Estimates from a network trained on simulations (not first-principles results)

Calculations on crystalline Au3Ni on top of a-HfSiO4 with ML-r²SCAN (remark: a learned potential made the glass) yield a work of separation W_sep without relaxation of 0.4 J m⁻².
With ML-HSE, we obtain for Ge2 Li4 Pb1 Pd1 Te8 (space group I-42m) a ΔH_f of -0.5 eV atom⁻¹.
With an ML model of a dielectric-dependent hybrid with spin–orbit coupling, we obtain for β-(In0.25Ga0.75)2O3/β-(Al0.25Ga0.75)2O3 (substrate: β-Al0.25Ga1.75O3(−201)) (remark: this method failed a lab check) a conduction band step from the first layer to the second layer of 0.6 eV.
Calculations on B1 Gd1 Ge2 N2 O12 Pb2 (space group Pa-3) with ML-r2SCAN, with HSE06's ε∞ yield a static dielectric constant κ of 16.
With ML-r2SCAN+rVV10 with HSE06 band edges, we obtain for a film of Ca(111) on α-cristobalite-type SiO2(111) an n-type barrier height of 2.7 eV.
With ML-r2SCAN+rVV10 with HSE06 band edges, we obtain for cubic Nb3Al2C(110) on cubic KZnF3(100), fit 2 (remark: this method failed a lab check) an n-type barrier height of 1.7 eV.
Calculations on Pb1 S2 Sn1(01-15) (space group R-3m) with ML-r2SCAN+rVV10 yield an ionization potential of 4.3 eV.
With ML-r²SCAN, we obtain for a Ca5Ge3 contact on 4H-SiC(0001) a specific interface energy γ_i of 1.6 J m⁻².
With ML-r2SCAN+U, we obtain for Ra2GdUO6 (space group Fm-3m) a bulk modulus B of 124 GPa.
With ML-HSE06 with spin–orbit coupling, we obtain for In0.5Ga0.5P/MgSe on Ge(110) (remark: this method failed a lab check) a valence band step from the second layer to the first layer of 1.3 eV.
Calculations on Rb5AuF8 (space group I-4) with ML-r²SCAN yield an electron effective mass m* of 25 m₀.
With ML-r2SCAN+rVV10, we obtain for hexagonal WC(10-10)/monoclinic LuNbO4(010) (remark: this method failed a lab check) a work of separation per unit area of 0.7 J m⁻².
With ML-HSE, we obtain for BaPbSn (space group P3m1) an estimated E_gap of 0.1 eV.
With ML-r²SCAN, we obtain for La3 O7 Sb1 (space group P-1) a bulk modulus B of 134 GPa.
With ML-r²SCAN, we obtain for NaSb9C9 (space group P6/mmm) a bulk modulus B of 52 GPa.
With ML-r2SCAN with HSE06 band edges, we obtain for a substitutional Al impurity at the Ta site in barium indium tantalate (Ba2InTaO6) (space group C2/m) (remark: further charges may be stable) a charge-state transition level (0/1-) referenced to the VBM of 1.1 eV.
Calculations on Sr2Zn4Ga5BRh2 (space group P4mm) with ML-r²SCAN yield a bulk modulus B of 82 GPa.
With ML-r2SCAN+rVV10 with HSE06 band edges, we obtain for the tetragonal BiOBr(001)/cubic Si(111) heterojunction a valence band step from the substrate to the film of -2.6 eV.
Calculations on La2 Mg5 Rh3(021) (space group Ibam) with ML-r²SCAN yield a WF of 3.3 eV.
Calculations on Er1 Ni2 O5 Sc1 (space group Cmcm) with ML-r2SCAN+U yield a ΔH_f of -2.7 eV atom⁻¹.
Calculations on In0.3125Al0.6875As0.25P0.75/Ge on Ge(110) with ML-HSE06 with spin–orbit coupling (remark: this method failed a lab check) yield a valence band step from the second layer to the first layer of -1.3 eV.
With ML-r2SCAN with HSE06 band edges, we obtain for a Ti5Si3 contact on Ga2AsP(110) (remark: this method failed a lab check) an n-type barrier height of 0.9 eV.
With ML-r2SCAN with HSE06 band edges, we obtain for TaNi2 on GaSb(110) (remark: this method failed a lab check) an n-type barrier height of 0.3 eV.
Calculations on InAlN (31.25% In)/InN (substrate: AlN(0001)) with ML-HSE06 with spin–orbit coupling (remark: this method failed a lab check) yield a conduction band step from the first layer to the second layer of -1.0 eV.